Output of a DFT surrogate for known or invented materials.

ML-HSE06 predicts that triclinic C26H26N2O3S (P1) has an estimated bandgap energy of 3.86 eV.
ML-r2SCAN+rVV10 with HSE06 band edges predicts that Pd(001) on a ZrO2-terminated BaZrO3(001) (cubic perovskite structure) substrate has an electron barrier height of 2.29 eV.
ML-r2SCAN+U gives the (10-10) surface plane of hexagonal ZnO (P6_3mc) an ionization energy of 5.83 eV.
ML-r²SCAN gives orthorhombic LaPd2Ir2CuAl3 (Amm2) a modulus of rigidity of 52 GPa.